Output of a DFT surrogate (not first-principles results).

- DyCu6O8Cl (space group #225): ML-r²SCAN ρ(300 K) 49 μΩ·cm
- interface between Sn3Tc and Al2O3, with 2 O/nm² at the interface: ML-r²SCAN (remark: a learned potential made the glass) unrelaxed work of separation 1.12 J/m2
- LiPbBi7Si6O24(01-12) slab (space group #143): ML-r²SCAN surface energy 0.69 J/m2
- ZnWS4 (space group P-1), W and Zn on each other's sites, charge: 0: ML-r²SCAN site-exchange energy for two neighboring atoms 3.74 eV
- Ba3AgS6IO25(110) slab (space group #63): an ML model of the study of adsorption in HSE06 (starting from r2SCAN's structures) hybrid-DFT (HSE06) adsorption energy for *H -0.79 eV
- Cu2BaGeS4(120) slab (space group #31), from the bulk band edges: ML-HSE IP 4.96 eV
- HfGe3O8 (space group #13), point defect F_O, under the most favorable growth conditions for the defect: ML-r2SCAN with HSE06 band edges (remark: further charges may be stable) energy of defect formation with the Fermi level at the gap centre -0.29 eV
- LiMgP (space group #215): ML-HSE estimated band-gap energy 2.32 eV